Estimated by a model fitted to DFT

Within ML-HSE06, an extra, interstitial nickel atom beside an extra, interstitial lithium atom in β-Ga2O3 (remark: shallow levels aren't counted) is found to have a ε(+3/+2) − E_V of 2.15 eV.